Estimates from a network trained on simulations for possibly hypothetical materials (not calculations)

When monolayer GaSe on PdBi2 is calculated with ML-r²SCAN+rVV10, the unrelaxed W_sep is 0.3 J/m². We ran ML-r²SCAN+rVV10 with HSE06 band edges on Os(0001) on CaMoO4(001) (scheelite structure) and found that its Schottky barrier height for electrons is 0.9 eV. We ran ML-HSE06 on Ce substituting for Sc in AgO2Sc in R-3m (remark: further charges may be stable) and found that its ε(1+/0) − Ev is 2.1 eV. When BaHLuO6Te in P-4m2 is calculated with ML-r²SCAN, the elastic shear modulus is 68 GPa.